Properties predicted by machine learning (not first-principles results)

We ran ML-r²SCAN+rVV10 on a neutral Ba vacancy in Ba3P4 [Fdd2] (Ba-rich) and found that its E<sub>form</sub> is 4.34 eV.